The numbers that follow are not calculations or measurements: all are machine-learned estimates of what the specified method would give. Some random noise has been added.

The entry for the nearest-neighbour configuration of the Mo_i defect and substitutional N in germanium records the ML-estimated HSE06 neutral-state binding energy as about 3.1 eV.
Going by ML-estimated HSE06, the complex binding energy (sum of the two neutral formation energies minus that of the neutral pair) for the F_i defect as a nearest neighbour of the Ta_Si substitutional defect in Si (Fd-3m) should be 2.3 eV.
The binding energy (energy released when two neutral defects form a neutral pair) for Y substituting for Si adjacent to interstitial Ni in silicon, according to ML-estimated HSE06, is 2.2 eV.
The ML-estimated HSE06 prediction for the pair binding strength (energy by which the neutral pair lies below its separate neutral constituents) of the Al-on-Ge substitution and Re at a site normally held by Si side by side in SiGe is about 0.0 eV.
The ML-estimated HSE06 value of the complex binding energy (sum of the two neutral formation energies minus that of the neutral pair) for interstitial Na directly beside one Al atom in place of a host Ge atom in Ge is 1.0 eV.
The ML-estimated HSE06 value of the neutral complex binding energy for a defect pair in SiGe, ordered as zinc blende (the real alloy is random) with interstitial Au next to an extra Sc atom between lattice sites is about 1.31 eV.
Based on ML-estimated HSE06, the defect-pair binding energy (all species neutral, positive for attraction) for the Br_Si substitutional defect and Zr on the Si sublattice on neighbouring sites in SiGe (F-43m) is estimated at 1.1 eV.
When a substitutional Sr atom in the first coordination shell of F at an interstitial site in silicon is treated with ML-estimated HSE06, the binding energy (separated minus paired, all defects neutral) is about 2.2 eV.
The entry for the complex formed when the N interstitial joins a complex of one vacancy and two Al on adjoining lattice sites in germanium records the ML-estimated HSE06 neutral-interstitial binding energy as 4.4 eV.
For a system consisting of the vacancy-dopant cluster Se3NV in silicon (remark: all defects neutral), the ML-estimated HSE06 overall binding energy is 10.8 eV.
Density functional theory with ML-estimated HSE06 puts the binding energy (neutral pair relative to its separate neutral parts, positive if bound) for the nearest-neighbour pair of Ag at an interstitial site and one Li atom in place of a host Si atom in SiGe (F-43m) at about 3.23 eV.
The ML-estimated HSE06 number for the defect binding energy (pair and separate parts all uncharged, positive means bound) of a defect pair in SiGe with substitutional As on the Ge site next to substitutional Hf on the Ge site is 0.82 eV.
The table lists the ML-estimated HSE06 binding energy (energy released when two neutral defects form a neutral pair) for one Cl atom in place of a host Si atom and substitutional Ta on the Si site side by side in Si (Fd-3m) as 2.0 eV.
In this work, the binding energy of the added interstitial for a vacancy with one Al on neighbouring lattice sites in germanium with interstitial C attached (remark: all defects neutral) at the ML-estimated HSE06 level is 4.79 eV.
